Values estimated by a neural network for materials that may not exist:

At the ML-HSE06 level, an antimony-site vacancy in Au1 Na2 Sb1 [Cmcm, No. 63] (remark: further charges may be stable) shows a (0/1+) level relative to the valence band maximum of 0.67 eV.